formula  symmetry  system  theory  remark  result
Nb6PdPt  Pm-3  -  ML-HSE06  -  estimated band gap 0.00 eV
amorphous 39.9B2O3-33.6SiO2-26.6BaO (mol%)  -  -  ML-r2SCAN+rVV10  a learned potential made the glass  Young's modulus E 42.1 GPa
amorphous Ba57Si25Au18 oxide  -  -  ML-r2SCAN with HSE06's shift  a learned potential made the glass; this method failed a lab check  estimated Tauc band gap 3.94 eV
P4/mmm NbIr(101) on Pm-3m CsCl(110)  -  -  ML-r2SCAN+rVV10 with HSE06 band edges  this method failed a lab check  n-type Schottky barrier height 1.92 eV
monolayer Bi2Te3 on TiN(100)  -  -  ML-r2SCAN+rVV10 with HSE06 band edges  this method failed a lab check  n-type Schottky barrier height -0.89 eV
Y(0001) on Al2O3(0001) (corundum structure)  -  -  ML-r2SCAN+rVV10 with HSE06 band edges  -  n-type Schottky barrier height 3.21 eV
Cd2SbN3  Cmc21  -  ML-r2SCAN  -  εs 14.6
Zn2GeSnP4  No. 82  -  ML-r2SCAN, quasi-harmonic to first order  -  r2SCAN-calculated average linear thermal expansivity at room temperature 6.2 ppm/°C
ZnInAlTe4  No. 82  -  ML-r2SCAN+rVV10  -  effective mass (holes) 0.57 m_0
amorphous Fe59B31Hf10  -  -  ML-r2SCAN  a learned potential made the glass  density (d) 8.46 g/cc
Y2CoGe3  No. 25  neutral vacancy on the germanium sublattice, Ge-rich conditions  ML-r2SCAN  -  energy of formation 1.28 eV
Ca2MnO4  No. 14  single Ca ↔ Mn site swap, charge: 0  ML-r2SCAN  -  formation energy of a close antisite pair 3.42 eV
Cd3Pb on amorphous HfO2  -  -  ML-r2SCAN  a learned potential made the glass  ideal work of separation with unrelaxed surfaces 0.44 J m-2
SrY2RhO6  No. 14  interstitial yttrium, Δμ at the growth limit of lowest defect ΔHf  ML-r2SCAN with HSE06 band edges  further charges may be stable  defect formation energy at mid-gap 4.31 eV
interface between Bi (0001) and BaO (110)  -  -  ML-r2SCAN+rVV10 with HSE06 band edges  -  n-type Schottky barrier height 0.85 eV
La2PtSi3  No. 156  -  ML-r2SCAN  -  estimated band gap 0.00 eV
amorphous Al77Sn23 oxide  -  -  ML-r2SCAN+rVV10  a learned potential made the glass  formation energy -2.79 eV atom⁻¹
Sn4Pt17Rh4  No. 166  -  ML-r2SCAN  -  intraband plasma frequency 3.04 eV
Ca3Rh2O6  No. 167  -  ML-r2SCAN  without LO-TO splitting  highest-frequency Γ mode without LO–TO splitting 624 cm⁻¹
amorphous 48SnO2-37.7GeO2-14.3In2O3 (mol%)  -  -  ML-r2SCAN+rVV10  a learned potential made the glass  Young's modulus E 103 GPa
YGeF7  No. 4  -  ML-r2SCAN  without LO-TO splitting  highest-frequency Γ mode without LO–TO splitting 682 cm⁻¹
KVO2(CrO4)  P212121  at 300 K  ML-r2SCAN  -  lattice thermal conductivity κl in the absence of isotopic disorder 0.91 W m-1 K-1
ZnIn2SnBi4(101) slab  No. 121  -  ML-r2SCAN+rVV10  -  surface formation energy 0.51 J m-2
MoZn8As7P8  No. 1  -  ML-r2SCAN+rVV10  -  K0 75 GPa
amorphous 38HfO2-37WO3-25ZrO2 (mol%)  -  -  ML-r2SCAN  a learned potential made the glass  static relative permittivity 15.0
amorphous B43H30C17N10 (ρ = 1.770 g/cm³)  -  -  ML-r2SCAN+rVV10  a learned potential made the glass  Young's modulus E 125 GPa
rhombohedral CsICl2 (11-20) grown on tetragonal CuGaSe2 (101), coincidence cell 2  -  -  ML-r2SCAN+rVV10 with HSE06 band edges  -  VBO (CsICl2 − CuGaSe2) -1.50 eV
cubic HfN (100) on top of tetragonal YPO4 (100)  -  -  ML-r2SCAN+rVV10  this method failed a lab check  interface separation energy 1.14 J m-2
C3H3MnNaO6(110) slab  No. 198  -  ML-r2SCAN  -  VBM depth below vacuum 5.14 eV
PtIn2 on Ge(110)  -  -  ML-r2SCAN with HSE06 band edges  this method failed a lab check  n-type Schottky barrier height 0.67 eV
rhombohedral Ni3Se2 (10-11) on top of cubic SrZrO3 (100)  -  -  ML-r2SCAN+rVV10  this method failed a lab check  interface separation energy 0.87 J m-2
Ag2SbPS4(010) slab  No. 8  -  ML-r2SCAN  -  VBM depth below vacuum 5.68 eV